ML-r²SCAN gives a neutral N vacancy in Ti3VC3N [Pm-3m] (N-rich) an energy of formation of 2.6 eV. ML-r2SCAN+rVV10, quasi-harmonic to first order predicts that CuNiO3 [R-3] has a mean linear thermal expansion coefficient at 300 K from r2SCAN of 8 ppm/°C. ML-r2SCAN+rVV10 gives melt-quenched amorphous ZnGeP (atomic ratio Zn:Ge:P = 20:61:19) (remark: a learned potential made the glass) a mass per unit volume of 5.0 g/cm^3. ML-r²SCAN predicts that Mg2Cr3TiS8 [R-3m] has a hole effective mass m_p* of 3 m_0. ML-r2SCAN+rVV10 with HSE06 band edges gives the point defect Sr_{K} in K4CuAgSb2 [C2/m] (in the growth environment that most promotes this defect) (remark: further charges may be stable) a defect formation enthalpy with the Fermi energy at midgap of 0.5 eV. ML-r2SCAN+rVV10 predicts that B-type pentoxide-type Ta2O5 (110) with a RuAl (110) overlayer (remark: this method failed a lab check) has an interfacial work of separation of 1.3 J/m^2. ML-HSE predicts that SnPo [R3m] has an estimated energy band gap of 0.2 eV. ML-r2SCAN+rVV10 predicts that melt-quenched amorphous AsTeSe (atomic ratio As:Te:Se = 36:43:21) (remark: a learned potential made the glass) has a mass per unit volume of 5.1 g/cm^3. ML-r²SCAN gives Sc3Hf4ZrN8 [R-3m] a modulus of rigidity (G) of 182 GPa. ML-r2SCAN with HSE06 band edges predicts that P vacancy in Zr2PON [P63mc] (in the growth that favours it most) (remark: further charges may be stable) has a defect formation enthalpy with the Fermi energy at midgap of 0.7 eV. ML-r²SCAN predicts that Y4Ti2BiN2 [P4mm] has a modulus of rigidity (G) of 56 GPa. ML-r2SCAN+rVV10 gives the neutral point defect V_{Ag} in Ag3AsSe4 [Pmn21] (silver-rich environment) an energy of formation of 0.5 eV. ML-r2SCAN with HSE06 band edges predicts that the point defect Mg_{In} in indium arsenide [F-43m] (remark: further charges may be stable) has a (-/0) charge transition level above the VBM of 0.0 eV. ML-HSE06 + spin-orbit coupling gives Al0.25Ga0.75P/Al0.375Ga0.625As0.75P0.25 on AlAs0.5P0.5(001) (remark: this method failed a lab check) a CBO (Al0.375Ga0.625As0.75P0.25 − Al0.25Ga0.75P) of 0.2 eV. ML-r²SCAN predicts that Be3Ta on amorphous HfO2 with 2 O/nm² between them (remark: a learned potential made the glass; this method failed a lab check) has an effective work function of 3.7 eV. ML-r2SCAN+rVV10 with HSE06 band edges predicts that the point defect Zn_{Cd} in cadmium germanium arsenide [I-42d] (remark: further charges may be stable) has a (-/0) charge transition level above the VBM of 1.0 eV. ML-HSE gives MgCuTiO3 [R3c] (remark: without LO-TO splitting) an ω_max(Γ) of 698 1/cm. ML-r2SCAN and r2SCAN+rVV10 gives InAlTe3 [Cmc21] a static ε_r of 12. ML-r²SCAN predicts that Y3Hf4Ru6Au3O24 [Pm] has an estimated energy band gap of 0.0 eV. ML-r²SCAN gives Co2Ni3 [Fdd2] a modulus of rigidity (G) of 92 GPa. ML-r2SCAN+rVV10 gives the (100) face of Sc3SbO [Pnma] a surface energy of 1.3 J/m^2. ML-r²SCAN gives Zr12ZnIn3 [P4/mmm] a Drude plasma frequency of 3.0 eV. ML-r²SCAN gives Sn2NbAsP6O24 [R3] (at 300 K) a κ_L (isotopically pure) of 1.5 W/(m K). ML-r²SCAN gives W3Tc on a-Al2O3 (remark: a learned potential made the glass; this method failed a lab check) an effective work function of 4.1 eV.